Machine-learning estimates, not calculations

formula	functional	remark	W_sep [J/m²]
C2/m NbTe2(20-1)/Fm-3m ZrO2(111) stack	ML-predicted r2SCAN+rVV10	this method failed a lab check: work of separation	0.43
Pm-3m CuAu3(100)/Pm-3m VIr3(111) stack	ML-predicted r2SCAN+rVV10	-	3.78
Al3Sc(111)–CaMoO4(001) (scheelite type) interface	ML-predicted r2SCAN+rVV10	this method failed a lab check: a work of adhesion's change between two substrates	0.95
Pm-3m TiTc(100)/Fm-3m ScSb(100) stack	ML-predicted r2SCAN+rVV10	-	2.77
Pm-3m ScAl3(110)/Fm-3m CaSe(100) stack	ML-predicted r2SCAN+rVV10	this method failed a lab check: work of separation	0.62
Ni(111) on ZnO(11−20) (wurtzite structure)	ML-predicted r2SCAN+rVV10	this method failed a lab check: a work of adhesion's change between two substrates	1.78
R32 Ni3S2(21-31)/P6_3/mmc Re(0001) stack	ML-predicted r2SCAN+rVV10	-	2.65
Pnma NiSi(001)/Fm-3m Pb(100) stack	ML-predicted r2SCAN+rVV10	-	1.62
F-43m ZnTe(110)/F-43m CdSe(110) stack	ML-predicted r2SCAN+rVV10	-	0.95
Cmcm YGe3(010) on P63/mcm Ti5Si3(10-11)	ML-predicted r2SCAN+rVV10	-	3.37
I-42d CuBS2(110)/I4_1/amd ThCl4(101) stack	ML-predicted r2SCAN+rVV10	-	0.22
Fm-3m Ac(111)/Pm-3m ZrRu(110) stack	ML-predicted r2SCAN+rVV10	-	2.53
F-43m GaSb(100) on P3121 BaZnO2(10-12)	ML-predicted r2SCAN+rVV10	-	1.25
Fm-3m LaSe(100) on F-43m AlP(100)	ML-predicted r2SCAN+rVV10	this method failed a lab check: work of separation	1.43
I4_1md TaAs(001)/P2/c ScNbO4(11-1) stack	ML-predicted r2SCAN+rVV10	this method failed a lab check: work of separation	2.58
I4_1/amd YSi2(101)/P4/nmm BiOBr(001) stack	ML-predicted r2SCAN+rVV10	this method failed a lab check: work of separation	0.71
P6_3/mmc Re(0001)/R-3c IrF3(10-14) stack	ML-predicted r2SCAN+rVV10	this method failed a lab check: work of separation	3.33
R-3c Ni3C(01-12)/P6/mmm ScB2(10-11) stack	ML-predicted r2SCAN+rVV10	-	4.06
P6_3/mcm Hf5Ge3(10-11)/P4/mmm NbRu(111) stack	ML-predicted r2SCAN+rVV10	-	4.28
Ir(111)–WSi2(001) (molybdenum disilicide type) interface	ML-predicted r2SCAN+rVV10	this method has passed no lab check, and failed one on pairs that react	4.69
Im-3m Fe(110)/Pm-3m HoRh(110) stack	ML-predicted r2SCAN+rVV10	-	3.43
Pm-3n Nb3Au(110)/P6_3/mmc Cd(10-10) stack	ML-predicted r2SCAN+rVV10	-	2.91
P6_3/mmc Hf(10-10)/Pm-3n V3Sb(100) stack	ML-predicted r2SCAN+rVV10	-	4.23
P4/mbm Mo3B2(100)/Ibam Ba2ZnSb2(011) stack	ML-predicted r2SCAN+rVV10	this method failed a lab check: work of separation	1.96
I-42m Cu2CdGeSe4(001) on Pm-3m K3OI(100)	ML-predicted r2SCAN+rVV10	-	0.74
Pnnm Ti2Se(110)/Fm-3m Na2Se(110) stack	ML-predicted r2SCAN+rVV10	this method failed a lab check: work of separation	1.06
I4_1/amd Sn(110)/P6/mmm ThIr5(10-10) stack	ML-predicted r2SCAN+rVV10	-	2.78
F-43m ScNiSb(110)/I-42m Cu2ZnSiTe4(110) stack	ML-predicted r2SCAN+rVV10	-	1.23
P4_2/mnm MgH2(100)/Pnma GeS(100) stack	ML-predicted r2SCAN+rVV10	-	0.27
Pm-3m Ni3Si(110)/Pnma HfSi(001) stack	ML-predicted r2SCAN+rVV10	-	4.18
Pm-3m SrTl(110)/Fm-3m LaH2(111) stack	ML-predicted r2SCAN+rVV10	-	1.04
P2_1/c MoO2(010)/P4/nmm PrOI(001) stack	ML-predicted r2SCAN+rVV10	this method failed a lab check: work of separation	0.23